Estimated by a model fitted to DFT

compound	space group	case	method	remark	result
4H-carborundum	-	N-F pair (Nᵢ–Fᵢ)	estimated HSE06	-	E_bind (> 0 is attractive) for neutral defects 2.77 eV
titanium(IV) oxide (TiO₂)	No. 136	Asᵢ diffusion, rutile, 3+ charge state	ML-predicted HSE06	-	migration barrier 1.17 eV
aluminium nitride (AlN)	No. 186	Taᵢ diffusion, wurtzite, 3+ charge state	estimated r2SCAN	-	migration barrier 1.81 eV
wurtzite GaN	P63mc	As on Ga's site next to S on N's site	ML-predicted HSE06	-	E_bind (> 0 is attractive) for Fermi energy at the conduction band edge 0.57 eV
beta-trisilicon tetranitride	-	H-Na pair (Hᵢ–Na(Si))	estimated HSE06	-	E_bind (> 0 is attractive) for (Na(Si)-Hᵢ)⁺¹ formed from Na(Si)⁰ + Hᵢ⁺¹ 1.37 eV
hexagonal lanthanum sesquioxide	-	Ni-Al pair (Niᵢ–Al(La))	ML-predicted HSE06	-	E_bind (> 0 is attractive) for (Al(La)-Niᵢ)⁰ formed from Al(La)⁰ + Niᵢ⁰ 0.71 eV
elemental ruthenium (Ru)	No. 194	Cr–vacancy pair moving on the Ru sublattice, hcp	estimated r2SCAN	-	migration barrier 2.11 eV
scandium sesquioxide (Sc₂O₃)	No. 206	F–vacancy pair moving on the O sublattice, bixbyite, 1+ charge state	surrogate r2SCAN	-	migration barrier 2.22 eV
zirconium(IV) oxide (ZrO₂)	No. 14	Coᵢ diffusion, monoclinic, 3+ charge state	ML-predicted r2SCAN	-	migration barrier 3.42 eV
2H-WSe2	P63/mmc	O on Se's site next to interstitial F	ML-predicted HSE06	-	E_bind (> 0 is attractive) for (O(Se)-Fᵢ)⁻¹ formed from O(Se)⁰ + Fᵢ⁻¹ 0.27 eV
α-quartz silicon(IV) oxide	-	N-Ca pair (NO–CaSi)	ML-estimated HSE06	shallow levels aren't counted	(-2/-1) CTL above the VBM 4.86 eV
bixbyite diindium trioxide	No. 206	O-C pair (Oᵢ–C(In))	ML-estimated HSE06	-	E_bind (> 0 is attractive) for (C(In)-Oᵢ)⁺¹ formed from C(In)⁺¹ + Oᵢ⁰ 1.26 eV
diamond cubic elemental silicon	-	vacancy-Cd pair (VSi–CdSi)	ML-predicted HSE06	-	E_bind (> 0 is attractive) for Fermi energy at the conduction band edge 1.96 eV
GaSb	F-43m	Mn migration by the interstitial mechanism, zinc-blende, charge +1	estimated r2SCAN	-	migration barrier 0.36 eV
germanium(IV) oxide (GeO₂)	No. 152	Brᵢ diffusion, α-quartz, 3+ charge state	ML-r2SCAN	-	migration barrier 1.2 eV
h-boron nitride	No. 194	O-Na pair (Oᵢ–Naᵢ)	ML-HSE06	-	E_bind (> 0 is attractive) for (Naᵢ-Oᵢ)⁻¹ formed from Naᵢ⁺¹ + Oᵢ⁻² 3.23 eV